Q: What does ML-DFT-r2SCAN give for ScCu₅Te (No. 123)?
A: The plasma frequency is 3.94 eV.